These calculated values have been blurred a little, so none is exact.

For Al substituting for Ge or Si at the interface between Si0.5Ge0.5 and the Ge(001) substrate (areal density 0.78 × 10¹⁴ cm⁻²) (remark: the alloy is an ordered stand-in), the E_seg (from bulk Ge) expected from approximate r2SCAN is 0.05 eV.
If approximate r2SCAN is used for the Zn-on-Ga or Zn-on-In substitutional defect at the interface of In0.5Ga0.5As on (001) InP (areal density 0.72 × 10¹⁴ cm⁻²), the resulting interface segregation energy with respect to a bulk-like site in InP is about -0.17 eV.
Approximate HSE06 interface segregation energy with respect to a bulk-like site in Si0.25Ge0.75 for Br in an interfacial interstitial site of the Ge-on-Si0.25Ge0.75(001) heterostructure (areal density 1.59 × 10¹⁴ cm⁻²) (remark: the alloy is an ordered stand-in): about -0.12 eV.
The E_seg (from bulk Si) that approximate r2SCAN assigns to Na_i at the Ge/Si(110) heterointerface (areal density 1.59 × 10¹⁴ cm⁻²) is -0.45 eV.
With exchange and correlation described by approximate r2SCAN, the E_seg (from bulk Si) for substitutional As on Ge or Si sites at the Si0.75Ge0.25/Si(001) interface (areal density 1.69 × 10¹⁴ cm⁻²) (remark: the alloy is an ordered stand-in) is -0.01 eV.
